Machine-learning estimates for possibly hypothetical materials.

Q: What does ML-r²SCAN+rVV10 give for a TiAl3(112)/Sb2Te3(0001) junction (remark: this method failed a lab check)?
A: The work of separation is 0.91 J/m².

Task: estimate the ML-r²SCAN+rVV10 result for an Au(111)/PbSe(110) junction (remark: this method failed a lab check).
Answer: work of separation 0.96 J/m²